Surrogate-model predictions

At the surrogate HSE level, the carbon-niobium pair (C_Si–Nb_Si) in low quartz (silicon(IV) oxide) shows an association energy for Fermi energy at the conduction band edge (energy released on pairing) of 1.28 eV.
At the ML-HSE level, the lithium-oxygen pair (Li_Zn–O_Zn) in wurtzite zinc monoxide shows an association energy for neutral pair from neutral constituents (energy released on pairing) of 2.13 eV.